Rough figures, taken from calculations and perturbed at random.

Approximate r2SCAN E_mig within the (0 0 1) plane for the Li–vacancy pair moving on the Zn sublattice in wurtzite zinc oxide (P63mc, triply negative) (remark: The guest and the vacancy have formal charges of one sign, so they may repel, and be kept together only by the definition): about 1.1 eV.
The approximate r2SCAN prediction for the GB segregation energy at the energetically preferred site of titanium containing dissolved silver at 750 kelvin is -0.4 eV.
What does approximate HSE06 give for the Eb (neutral pair from neutral constituents, isolated defects minus complex) of In on Ga's site next to Ti on Ga's site in beta-Ga2O3 (C2/m)? 0.22 eV.
Within the approximate HSE06 approximation, the highest solute-jump saddle-point energy Esp for Li migration by the vacancy mechanism in MgO (Fm-3m, rock-salt, on Mg's site, paired with a vacancy of Mg, charge -3) (remark: The guest and the vacancy have formal charges of one sign, so they may repel, and be kept together only by the definition) takes the value 1.10 eV.
For phosphorene on HfS2 (remark: this method failed a lab check: barrier for holes), the valence-band offset (HfS2 minus phosphorene) expected from approximate r2SCAN+rVV10 with HSE06 band edges is about -0.71 eV.
With approximate r2SCAN (Ansatz, relaxing), the segregation energy normalised per defect for the W Σ9(114) GB with interstitial N at site 1 is about -2.20 eV.
As for the La–vacancy pair moving on the Y sublattice in bixbyite yttria (Ia-3, triply negative), the highest solute-jump saddle-point energy Esp with approximate r2SCAN comes out at 2.27 eV.
With exchange and correlation described by approximate r2SCAN, the diffusion activation energy for the Co–vacancy pair moving on the Rh sublattice in fcc rhodium metal (Fm-3m) is about 3.21 eV.
Our approximate HSE06 estimate of the transition level ε(+1/-1) measured down from the CBM for Cl on Te's site next to a vacancy of Te in zinc-blende CdTe (F-43m) (remark: the host may rearrange around Cl_Te–v_Te(+1); the host may rearrange around Cl_Te–v_Te(-1)) is about 0.09 eV.
